melt-quenched amorphous Al₀.₅₅Li₀.₃₁Si₀.₁₄Ox by ML-r2SCAN+rVV10 (remark: a learned potential made the glass) -> ΔEf -3.00 eV atom⁻¹
melt-quenched amorphous Ge–Se–S (37 at.% Ge, 16 at.% Se and 47 at.% S) by ML-r2SCAN+rVV10 (remark: a learned potential made the glass) -> ΔEf -0.25 eV atom⁻¹